According to ML-hybrid DFT (HSE06), C₂₀H₂₄Cl₄N₂O₄Pd (P1̄) has a predicted E_gap of 3.32 eV.